| formula | space group | functional | largest harvesting figure [GPa] |
|---|---|---|---|
| SrAl2Te3Se | No. 1 | ML-r2SCAN+rVV10 and r2SCAN | 1.95 |